Estimates, from a fitted model

# ML-estimated energy gap [eV]; ML-estimated bulk modulus B [gigapascals]; ML-estimated mean atomic volume [Å³]; ML-estimated formation enthalpy per atom [eV/atom]
ZnSiSb2 (space group I-42d): 1.2 59 27 -0.06
Hg0.2Mg0.8Se: 2.2 50 26 -1.2
Hg0.94Zn0.06S: 1.3 48 24 -0.30
ordered Mg0.5Hg0.5C2S2N2: 3.4 12 19.9 0.04
NaHf2N3: 2.7 140 12.8 -1.6
KEuTeS3 (space group P21/c): 1.5 28 28 -1.3
AlAs0.75P0.25: 2.1 78 22 -0.65
Eu3Lu3Si2Ag7S15: 2.0 60 22 -1.3